Q: What does ML-r²SCAN give for Ta₅NbGa₃ in P6₃/mcm?
A: The ρλ figure of merit along the worst transport axis is 23.8 ×10⁻¹⁶ Ω m².